According to ML-HSE06+SOC, GaSb/Al0.8125Ga0.1875As0.75Sb0.25 on GaAs0.4375P0.5625(001) (remark: this method failed a lab check) has a CBO (Al0.8125Ga0.1875As0.75Sb0.25 relative to GaSb) of -0.09 eV.
According to ML-r²SCAN+rVV10 with HSE06 band edges, P4/mcc TaTe4(100) on I-42d SiO2(001) (remark: this method failed a lab check) has a Φ_Bn of 3.11 eV.
At the ML-r²SCAN+rVV10 level, LiBrO2 in bilayer form (remark: this method failed a lab check) shows a work of adhesion of 0.321 J/m².
According to ML-r²SCANh, ordered ZnZr0.5Ti0.5N2 (P3m1) has a total (electronic + ionic) dielectric constant of 86.
According to ML-DFT (r2SCAN), a-Hf0.5Al0.5O0.95N0.53 (remark: a learned potential made the glass) has an ε(0) of 16.3.
At the ML-r²SCAN+rVV10 level, GaSe monolayer on a NbSe2 electrode shows a work per unit area to rigidly separate the interface of 0.26 J/m².
According to ML-r²SCAN+rVV10, a-GeO2-SnO2-ZnO-WO3 (molar ratio 32:30:24:14) (remark: a learned potential made the glass) has a Young's modulus of 80 GPa.
According to ML-r²SCAN+rVV10, Au(111) on NbB(010) (CrB structure) (remark: this method failed a lab check) has an interfacial work of separation of 3.63 J/m².
According to ML-r²SCAN+U, RbUWO6 (Imma) has a G of 73 GPa.
According to ML-RPBE, the (211) surface of La2TcO5 (I4/m) has an adsorption energy of atomic hydrogen at the GGA-RPBE level of -0.54 eV.
According to ML-DFT (r2SCAN), Be as a dilute alloying solute in fcc Pt has a solution enthalpy referenced to the pure solute element of -1.76 eV.
According to ML-r²SCAN+rVV10, Sr2Y2In2Bi5 (P-42m) has a heat of formation of -0.76 eV atom⁻¹.